Estimated by a model fitted to DFT

With ML-predicted r2SCAN+rVV10, we obtain for Mo(110) in contact with O-terminated PdCoO2(0001) (remark: this method has passed no lab check, and failed one on pairs that react) a W_sep of 4.4 J/m^2.